formula, symmetry, method, result
Be₂SnAs₆ (beryllium tin arsenide), C2, ML-r2SCAN, effective mass of electrons 0.36 m_e
intermetallic BaPt₂Al, Pmmn, ML-r2SCAN, bulk modulus 67 GPa